# Learned estimates of DFT results for known or invented materials (not simulated directly)

Q: What does ML-r2SCAN with HSE06's shift give for amorphous Ag26Se41Te33 (remark: a learned potential made the glass; this method failed a lab check)?
A: The predicted Tauc gap is 0.47 eV.

Q: What does ML-r2SCAN with HSE06's shift give for amorphous Ta83Nb17 oxide (remark: a learned potential made the glass; this method failed a lab check)?
A: The predicted Tauc gap is 4.46 eV.

Task: estimate the ML-r2SCAN with HSE06's shift result for a-Ga21.2W7.9Ge5.1O65.8 (remark: a learned potential made the glass; this method failed a lab check).
Answer: predicted Tauc gap 4.29 eV

Q: What does ML-r2SCAN with HSE06's shift give for a-Si22.4B7.1Al6O64.5 (remark: a learned potential made the glass; this method failed a lab check)?
A: The predicted Tauc gap is 7.34 eV.

Task: estimate the ML-r2SCAN with HSE06's shift result for amorphous germanium-arsenic-tellurium-selenium (11 at.% Ge, 6 at.% As, 25 at.% Te and 58 at.% Se) (remark: a learned potential made the glass; this method failed a lab check).
Answer: predicted Tauc gap 1.14 eV

Task: estimate the ML-r2SCAN with HSE06's shift result for a-Hf15.6Pb12.5La7.6W2.3O62 (remark: a learned potential made the glass; this method failed a lab check).
Answer: predicted Tauc gap 3.39 eV

Task: estimate the ML-r2SCAN with HSE06's shift result for a-Hf14Si10.4Al4.7Ta4.3O66.6 (remark: a learned potential made the glass; this method failed a lab check).
Answer: predicted Tauc gap 5.30 eV

Task: estimate the ML-r2SCAN with HSE06's shift result for amorphous gallium-sulfur (17 at.% Ga and 83 at.% S) (remark: a learned potential made the glass; this method failed a lab check).
Answer: predicted Tauc gap 2.02 eV

Task: estimate the ML-r2SCAN with HSE06's shift result for a-La21.2Si13.4Hf4.7O46.1N14.6 (remark: a learned potential made the glass; this method failed a lab check).
Answer: predicted Tauc gap 4.09 eV

Q: What does ML-r2SCAN with HSE06's shift give for a-P27.6Y2.1O66.8N3.5 (remark: a learned potential made the glass; this method failed a lab check)?
A: The predicted Tauc gap is 6.80 eV.

Task: estimate the ML-r2SCAN with HSE06's shift result for amorphous germanium-arsenic-tellurium (13 at.% Ge, 65 at.% As and 22 at.% Te) (remark: a learned potential made the glass; this method failed a lab check).
Answer: predicted Tauc gap 0.68 eV

Task: estimate the ML-r2SCAN with HSE06's shift result for amorphous tin-germanium-arsenic-tellurium (20 at.% Sn, 8 at.% Ge, 19 at.% As and 53 at.% Te) (remark: a learned potential made the glass; this method failed a lab check).
Answer: predicted Tauc gap 0.40 eV

Task: estimate the ML-r2SCAN with HSE06's shift result for amorphous Al74As26 oxide (remark: a learned potential made the glass; this method failed a lab check).
Answer: predicted Tauc gap 4.78 eV

Task: estimate the ML-r2SCAN with HSE06's shift result for a-Si22.2Ca10.5Mg6.2O61.1 (remark: a learned potential made the glass; this method failed a lab check).
Answer: predicted Tauc gap 6.36 eV

Task: estimate the ML-r2SCAN with HSE06's shift result for a-Si27Al6.2B3.3O54N9.5 (remark: a learned potential made the glass; this method failed a lab check).
Answer: predicted Tauc gap 6.12 eV

Q: What does ML-r2SCAN with HSE06's shift give for amorphous Y56Zr18Lu13Cu13 oxide (remark: a learned potential made the glass; this method failed a lab check)?
A: The predicted Tauc gap is 4.38 eV.

Task: estimate the ML-r2SCAN with HSE06's shift result for a-P22.3Mg11O66.7 (remark: a learned potential made the glass; this method failed a lab check).
Answer: predicted Tauc gap 7.27 eV

Task: estimate the ML-r2SCAN with HSE06's shift result for a-W16.2Si13.4Ca4.8O36.8N28.9 (remark: a learned potential made the glass; this method failed a lab check).
Answer: predicted Tauc gap 3.37 eV

Q: What does ML-r2SCAN with HSE06's shift give for amorphous germanium-silicon-tellurium (8 at.% Ge, 40 at.% Si and 52 at.% Te) (remark: a learned potential made the glass; this method failed a lab check)?
A: The predicted Tauc gap is 1.04 eV.

Q: What does ML-r2SCAN with HSE06's shift give for a-(Hf0.56Zr0.32Si0.12)O2 (remark: a learned potential made the glass; this method failed a lab check)?
A: The predicted Tauc gap is 5.35 eV.

Q: What does ML-r2SCAN with HSE06's shift give for a-Ta18.9Ti9.5Sc2.1O69.5 (remark: a learned potential made the glass; this method failed a lab check)?
A: The predicted Tauc gap is 4.35 eV.

Q: What does ML-r2SCAN with HSE06's shift give for amorphous germanium-antimony-selenium (20 at.% Ge, 11 at.% Sb and 69 at.% Se) (remark: a learned potential made the glass; this method failed a lab check)?
A: The predicted Tauc gap is 1.66 eV.

Task: estimate the ML-r2SCAN with HSE06's shift result for amorphous Mn51Mg49 oxynitride with 22% N (remark: a learned potential made the glass; this method failed a lab check).
Answer: predicted Tauc gap 3.49 eV

Q: What does ML-r2SCAN with HSE06's shift give for a-Si26.3Al6.8Y2.9O57.6N6.4 (remark: a learned potential made the glass; this method failed a lab check)?
A: The predicted Tauc gap is 5.99 eV.